Ta2O5-HfO2 glass (molar ratio 72.4:27.6) | ML-r²SCAN (remark: a learned potential made the glass) | static dielectric constant 19
Al48Se34Te12Sb6 glass | ML-r²SCAN (remark: a learned potential made the glass) | static dielectric constant 12
amorphous Si56P44 oxide | ML-r²SCAN (remark: a learned potential made the glass) | static dielectric constant 4.3
CaO–SiO2–La2O3 glass (49.5 mol% CaO, 43 mol% SiO2, 7.5 mol% La2O3) | ML-r²SCAN (remark: a learned potential made the glass) | static dielectric constant 11